Task: estimate the ML-r2SCAN result for BaPbCuO3 [Imm2].
Answer: T_MFA 370 K

Task: estimate the ML-r²SCAN+rVV10 result for RbTa16V8Sn2Ge4S24 [P-1, No. 2].
Answer: magnetic moment per atom 0.001 μ_B/atom

Q: What does ML-r2SCAN give for Sc3Ni4In2 [I-4m2, No. 119]?
A: The unscreened Drude plasma frequency ħω_p is 3.34 eV.

Q: What does ML-r2SCAN give for CaAu4Ge2 [Fm-3m, No. 225]?
A: The C_abs/V of a small sphere in water (400–700 nm) is 16.1 μm²/μm³.

Q: What does ML-r²SCAN+U and HSE06 give for VMnO(NbO4) [Cc, No. 9]?
A: The stiffness coefficient c66 is 51.1 GPa.

Task: estimate the ML-r2SCAN result for CaPd3Ga2 [P6/mmm, No. 191].
Answer: atomization energy per atom with SOC 4.14 eV per atom

Q: What does ML-r2SCAN give for a neutral missing As atom (v_As) in Ca122 [I4/mmm, No. 139] (As-rich conditions)?
A: The total magnetic moment change ΔM is 0.02 Bohr magnetons.

Q: What does ML-r2SCAN give for RbNbTeO6 [P4122]?
A: The magnetic moment per atom is 0.000 μ_B/atom.

Task: estimate the ML-r2SCAN result for CaTi(TeO4)3 [R3c, No. 161].
Answer: total integrated IR intensity 18056 km/mol

Q: What does ML-r2SCAN give for EuZn2Fe6Sn2Pt14 [R3m]?
A: The imaginary part of the interband dielectric function at 3 eV is 15.4.

Task: estimate the ML-r²SCAN+rVV10 result for Mg7Cd6Te2Se2S9 [P21, No. 4] (temperature: 300 K).
Answer: Λ_median of heat-carrying phonons 106 nm

Q: What does ML-r2SCAN give for Fe3CuSnO8 [P-1, No. 2]?
A: The E_coh per atom is 4.86 eV per atom.

Task: estimate the ML-r2SCAN result for Co3CuSO3 [P42/m, No. 84].
Answer: effective mass of conduction electrons within the a–b plane 2.52 mₑ

Q: What does ML-r²SCAN+rVV10 give for LiPbScBr6 [R-3]?
A: The effective mass of conduction electrons within the a–b plane is 5.5 mₑ.

Q: What does ML-r²SCAN shifted to the HSE06 gap with spin–orbit coupling give for Cs6CoIrF12 [P213, No. 198]?
A: The long-wavelength refractive index is 1.541.

Q: What does ML-r²SCAN+rVV10 with HSE06 band edges give for an YF3(010)/Cs2S(100) stack?
A: The conduction band step from Cs2S to YF3 is 0.51 eV.

Task: estimate the ML-r2SCAN result for Ba3Pb2O7 [P4/mbm, No. 127].
Answer: stiffness coefficient c12 70 GPa

Q: What does ML-r2SCAN give for Bi3Al5Se12 [C2/m]?
A: The electron polaron binding energy is 47 meV.

Q: What does ML-r2SCAN give for Nb2InMo2 [Cmcm, No. 63]?
A: The volume is 17.5 Å^3/atom.

Task: estimate the ML-r2SCAN result for YAl2N3 [Cc, No. 9].
Answer: density of states effective mass for electrons 0.75 mₑ

Task: estimate the ML-r²SCAN+U+rVV10 result for Tl8V3Br3Cl12 [Fmmm, No. 69].
Answer: bulk modulus −V(∂P/∂V) 22 GPa

Q: What does ML-r2SCAN give for CaNiPt2 [R-3m, No. 166]?
A: The L* value is 82.9.

Task: estimate the ML-r²SCAN with HSE06 band edges result for O-site N (N_O) in Ba5SrO6 [C2/m, No. 12] (at the chemical potential limit most favorable to the defect) (remark: further charges may be stable).
Answer: E_form at the VBM (q = +2) -1.12 eV

Q: What does ML-r2SCAN give for CaLu2Ti2Cd4Pb2S11 [P-1, No. 2]?
A: The energy of formation including the spin-orbit interaction is -1.34 eV per atom.

Task: estimate the ML-r2SCAN result for Sr2Re3Ge6 [C2/c].
Answer: universal elastic anisotropy (AU) 0.29

Q: What does ML-r2SCAN give for Si3As6Pb2Se15S2 [P21]?
A: The E_coh per atom is 3.24 eV per atom.

Task: estimate the ML-r²SCAN shifted to the HSE06 gap result for Mg3ZrTiMo3O16 [P-1, No. 2].
Answer: n(589 nm) 2.13

Q: What does ML-HSE06 give for YVPd2Sn2 [R-3]?
A: The estimated fundamental gap including spin–orbit effects is 0.47 eV.

Q: What does ML-r2SCAN give for Ba2La3Hf2BO12 [R-3, No. 148]?
A: The hole polaron stabilization energy is 319 meV.

Q: What does ML-HSE06 give for UHfNb2O10 [Fddd]?
A: The birefringence δ is 0.106.

Task: estimate the ML-r2SCAN result for AgSrNO4 [Pnma].
Answer: electron–LO-phonon coupling constant αe 3.35

Task: estimate the ML-r²SCAN+rVV10 result for Bi2Se2S [R3m, No. 160].
Answer: ZPVE 21.6 meV atom⁻¹